A neutral N vacancy in MnV11N6 (Cm) (N-rich) was studied in ML-r2SCAN, where its E_form equals 2.47 eV.
monoclinic SeO2F2 (P2_1/c) was studied in ML-r2SCAN+rVV10, quasi-harmonic to first order, where its average linear CTE at 300 K (r2SCAN) equals 29.3 ×10⁻⁶ K⁻¹.